These calculated values have been blurred a little, so none is exact.

For a phosphorus–vacancy defect pair (P<sub>Si</sub>–V<sub>O</sub>) in hafnium silicate (HfSiO<sub>4</sub>) (I4<sub>1</sub>/amd, #141), the binding energy (P<sub>Si</sub><sup>+</sup> + V<sub>O</sub><sup>2+</sup> → (P<sub>Si</sub>-V<sub>O</sub>)<sup>3+</sup>, isolated defects minus complex) expected from approximate HSE06 is -0.4 eV.
Result for a phosphorus–vacancy defect pair (P<sub>S</sub>–V<sub>Mo</sub>) in 2H-molybdenum disulfide (P6<sub>3</sub>/mmc, #194) (remark: P_S–v_Mo can rearrange into a lower defect), approximate HSE06 level, binding energy (P<sub>S</sub><sup>-</sup> + V<sub>Mo</sub><sup>-</sup> → (P<sub>S</sub>-V<sub>Mo</sub>)<sup>2-</sup>, isolated defects minus complex): 0.8 eV.
The short answer is that the approximate PBE0 binding energy (Ca<sub>Hf</sub><sup>0</sup> + N<sub>O</sub><sup>4+</sup> → (Ca<sub>Hf</sub>-N<sub>O</sub>)<sup>4+</sup>, isolated defects minus complex) for Ca on Hf's site next to N on O's site in monoclinic HfO2 (P21/c) (remark: the host may rearrange around Ca_Hf–N_O(+4); Ca_Hf–N_O(+4) may not be converged; the host may rearrange around Ca_Hf(0)) is about 1.76 eV.
Approximate PBE0 puts the binding energy (Sc<sub>Mg</sub><sup>+</sup> + V<sub>O</sub><sup>2+</sup> → (Sc<sub>Mg</sub>-V<sub>O</sub>)<sup>3+</sup>, isolated defects minus complex) for a scandium–vacancy defect pair (Sc<sub>Mg</sub>–V<sub>O</sub>) in periclase (magnesium oxide) at -1.2 eV.
Method: approximate r2SCAN; property: binding energy (Ti<sub>Hf</sub><sup>-</sup> + V<sub>Hf</sub><sup>4-</sup> → (Ti<sub>Hf</sub>-V<sub>Hf</sub>)<sup>5-</sup>, isolated defects minus complex); structure: a titanium–vacancy defect pair (Ti<sub>Hf</sub>–V<sub>Hf</sub>) in hafnium silicate (HfSiO<sub>4</sub>) (I4<sub>1</sub>/amd, #141) (remark: Ti_Hf–v_Hf(-5) may not be converged; v_Hf(-4) may not be converged); value: about -1.11 eV.
We report the approximate HSE06 binding energy (Fermi level at the host's own trapped hole's level, isolated defects minus complex) for a fluorine–fluorine defect pair (F<sub>O</sub>–F<sub>O</sub>) in bixbyite indium oxide (Ia-3, #206) as about -0.09 eV.
The binding energy (Ca<sub>Al</sub><sup>-</sup> + Cu<sub>i</sub><sup>-</sup> → (Ca<sub>Al</sub>-Cu<sub>i</sub>)<sup>2-</sup>, isolated defects minus complex) for Ca on Al's site next to interstitial Cu in alpha-Al2O3 (R-3c) (remark: the host may rearrange around Ca_Al–Cu_i(-2); the host may rearrange around Cu_i(-1)), according to approximate PBE0, is about 0.33 eV.
As for a fluorine–vacancy defect pair (F<sub>O</sub>–V<sub>O</sub>) in alpha-quartz silica (remark: F_O–v_O(+3) may not be converged), the binding energy (F<sub>O</sub><sup>+</sup> + V<sub>O</sub><sup>2+</sup> → (F<sub>O</sub>-V<sub>O</sub>)<sup>3+</sup>, isolated defects minus complex) with approximate r2SCAN comes out at -1.32 eV.
Note that the approximate HSE06 binding energy (Cl<sub>O</sub><sup>+</sup> + Ga<sub>Al</sub><sup>2-</sup> → (Cl<sub>O</sub>-Ga<sub>Al</sub>)<sup>-</sup>, isolated defects minus complex) for a chlorine–gallium defect pair (Cl<sub>O</sub>–Ga<sub>Al</sub>) in α-alumina (remark: some electrons of Ga_Al(-2) may be the host's own) is 1.69 eV.
We consider La on Al's site next to interstitial O in alpha-Al2O3 (R-3c), for which the approximate r2SCAN binding energy (La<sub>Al</sub><sup>+</sup> + O<sub>i</sub><sup>+</sup> → (La<sub>Al</sub>-O<sub>i</sub>)<sup>2+</sup>, isolated defects minus complex) is 0.86 eV.
Method: approximate HSE06; property: binding energy (V<sub>N</sub><sup>-</sup> + H<sub>i</sub><sup>-</sup> → (V<sub>N</sub>-H<sub>i</sub>)<sup>2-</sup>, isolated defects minus complex); structure: a vacancy–hydrogen defect pair (V<sub>N</sub>–H<sub>i</sub>) in beta-silicon nitride (P6<sub>3</sub>/m, #176); value: 1.11 eV.
Approximate r2SCAN predicts the binding energy (P<sub>Si</sub><sup>+</sup> + H<sub>i</sub><sup>-</sup> → (P<sub>Si</sub>-H<sub>i</sub>)<sup>0</sup>, isolated defects minus complex) for a phosphorus–hydrogen defect pair (P<sub>Si</sub>–H<sub>i</sub>) in α-quartz silica (P3<sub>2</sub>21, #154) to be about 2.40 eV.
The table lists the approximate r2SCAN binding energy (La<sub>Sr</sub><sup>+</sup> + Mg<sub>Ti</sub><sup>0</sup> → (La<sub>Sr</sub>-Mg<sub>Ti</sub>)<sup>+</sup>, isolated defects minus complex) for a lanthanum–magnesium defect pair (La<sub>Sr</sub>–Mg<sub>Ti</sub>) in tetragonal strontium titanate (remark: sensitive to the host's soft mode; the perfect host can distort, which the reference lacks; the host may rearrange around La_Sr–Mg_Ti(+1); the host may rearrange around Mg_Ti(0)) as 0.07 eV.
The binding energy (Fermi level in the middle of the gap, isolated defects minus complex) for an oxygen–zinc defect pair (O<sub>As</sub>–Zn<sub>Ga</sub>) in zinc-blende gallium arsenide, according to approximate HSE06, is 0.96 eV.
